Surrogate-model predictions

polar orthorhombic HfO2, K on the Hf sublattice and one Y atom in place of a host Hf atom on neighbouring sites
functional: ML-HSE06
binding energy in the neutral charge state: 0.66 eV

germanium, nearest-neighbor pair of an extra, interstitial N atom and a Li_i interstitial
functional: ML-HSE06
remark: shallow levels aren't counted
transition level above valence band (+1/0): 0.08 eV

ZrO2 (P42/nmc), migration of interstitial sodium, tetragonal, charge +1
functional: surrogate r2SCAN
hopping barrier for long-range diffusion: 2.14 eV

ZnTe (F-43m), Co interstitial with charge -1, zinc-blende
functional: ML-predicted r2SCAN
energy barrier for diffusion (excluding formation): 0.51 eV

β-Ga2O3, N_O substitutional defect and Sn on the Ga sublattice side by side
functional: ML-estimated HSE06
binding energy for N_O(-1) + Sn_Ga(+1) → N_O–Sn_Ga(0): 0.77 eV

MgO (Fm-3m), nearest-neighbour configuration of a single C atom replacing Mg and Al on the Mg sublattice
functional: estimated HSE06
defect-pair binding energy for Al_Mg(+1) + C_Mg(-1) → Al_Mg–C_Mg(0): 0.94 eV

WC-type TaN, Sn on the Ta site paired with a Ta vacancy
functional: ML-predicted r2SCAN
hopping barrier for long-range diffusion: 3.58 eV

cubic Y2O3 (Ia-3), complex of Lu on the Y site and substitutional Si on the Y sublattice
functional: surrogate HSE06
energy released by the reaction Lu_Y(0) + Si_Y(-1) → Lu_Y–Si_Y(-1): 0.13 eV

HfSiO4 (I41/amd), Zr_Si-Co_i pair
functional: ML-HSE06
remark: shallow levels aren't counted
CBM-referenced depth of ε(0/-1): 1.44 eV

cubic Sc2O3 (Ia-3), C_O-W_Sc pair
functional: ML-estimated HSE06
neutral complex dissociation energy: 3.98 eV

anatase TiO2 (I41/amd), C_Ti-F_O complex
functional: ML-estimated HSE06
remark: shallow levels aren't counted
+2/+1 level relative to the VBM: 0.66 eV

hexagonal La2O3, nearest-neighbor pair of substitutional Y on the La sublattice and Fe in place of one La atom
functional: ML-HSE06
remark: shallow levels aren't counted
transition level above valence band (0/-1): 2.75 eV

zinc-blende InP, F in place of one P atom paired with substitutional Y on the In sublattice
functional: surrogate HSE06
binding energy of the 0 complex: 0.78 eV

wurtzite GaN, complex of an Ag_Ga substitution and Zn on the Ga site
functional: surrogate HSE06
energy lowering upon pairing, Ag_Ga(+1) + Zn_Ga(0) → Ag_Ga–Zn_Ga(+1): 0.49 eV

zinc-blende ZnSe, Cu on Zn's site next to Sn on Zn's site
functional: ML-estimated HSE06
charge-conserving binding energy for Cu_Zn(-1) + Sn_Zn(+2) → Cu_Zn–Sn_Zn(+1): 0.85 eV

C (Fd-3m), Be_C substitutional defect in the first coordination shell of the Cl_C substitutional defect
functional: ML-estimated HSE06
binding energy at E_F = the conduction band's bottom: 1.98 eV

α-Al2O3, substitutional La on the Al site directly beside the Te-on-O substitution
functional: ML-HSE06
fixed-charge binding energy for La_Al(+1) + Te_O(+3) → La_Al–Te_O(+4): 1.63 eV

3C-SiC (F-43m), Ti_Si-H_i pair
functional: ML-predicted HSE06
binding energy (positive if they attract) (Ti_Si(0) + H_i(-1) → Ti_Si–H_i(-1)): 0.62 eV

zinc-blende BAs, F at an interstitial site and one Na atom in place of a host B atom on neighbouring sites
functional: surrogate HSE06
binding energy of the +1 complex: 1.43 eV

Hf0.5Zr0.5O2 in hafnia's polar orthorhombic form, with Hf and Zr in alternate (001) planes, N on O's site next to a vacancy of Hf
functional: ML-HSE06
binding energy (attraction positive) for N_O(+3) + v_Hf(0) → N_O–v_Hf(+3): 5.52 eV

AlN, Ge interstitial, q = -2, wurtzite
functional: ML-estimated r2SCAN
migration barrier: 1.36 eV

cassiterite (SnO2), complex of substitutional N on the O site and a single Cu interstitial at nearest-neighbour separation
functional: ML-estimated HSE06
binding energy with the Fermi level at mid-gap: 0.55 eV

sinoite (Si2N2O), F_i defect in the first coordination shell of the K-on-Si substitution
functional: ML-predicted HSE06
binding energy (attraction positive) for K_Si(-3) + F_i(-1) → K_Si–F_i(-4): -0.53 eV

diamond cubic Si (Fd-3m), complex of silver substituting for silicon and gallium in place of one silicon atom
functional: ML-predicted HSE06
pair binding energy for a Fermi level at the valence band's top: 1.28 eV